These calculated values have been blurred a little, so none is exact

Cu2O [Pn-3m], interstitial H next to interstitial H by approximate HSE06 => binding energy (positive if they attract) (between neutral defects) 1.16 eV